Machine-learning estimates, not calculations

[estimated r2SCAN+rVV10] Ag(111) on NdMg2(111): ideal work of separation (W_sep) = 1.88 J/m²
[estimated r2SCAN+rVV10] AcH2(110) on Cu2CdGeTe4(001) (remark: this method failed a lab check: work of separation): ideal work of separation (W_sep) = 1.59 J/m²
[estimated r2SCAN+rVV10] Mo3Ge(100) on MnF2(100) (remark: this method failed a lab check: work of separation): ideal work of separation (W_sep) = 1.35 J/m²
[estimated r2SCAN+rVV10] SrMg(100) on ZnIn2Se4(001) (remark: this method failed a lab check: work of separation): ideal work of separation (W_sep) = 2.21 J/m²
[estimated r2SCAN+rVV10] In(101) on InAs(111)A (remark: this method failed a lab check: work of separation): ideal work of separation (W_sep) = 1.03 J/m²
[estimated r2SCAN+rVV10] LaTe(100) on TiRu(100): ideal work of separation (W_sep) = 2.63 J/m²
[estimated r2SCAN+rVV10] NiAl(110) on Nb3Al2C(110): ideal work of separation (W_sep) = 3.25 J/m²
[estimated r2SCAN+rVV10] NbRu(110) on TaB(111): ideal work of separation (W_sep) = 5.42 J/m²